Machine-learning estimates, not calculations

Within ML-estimated r2SCAN+rVV10, Pm-3m Cu3Au(111) covered by P6/mmm LaZn5(0001) is found to have a work per unit area to separate the interface into two free surfaces of 3.03 J/m2.